1. Sr2ZnCl6 (space group #14): ML-r2SCAN+U shear elastic modulus 12.0 GPa
2. Zr7Si (space group #139): ML-r²SCAN shear elastic modulus 35.5 GPa
3. BaSr2Mn2Ti4O14 (space group #5): ML-r2SCAN+U shear elastic modulus 93 GPa
4. OSc2Cr9 (space group #166): ML-r²SCAN shear elastic modulus 72 GPa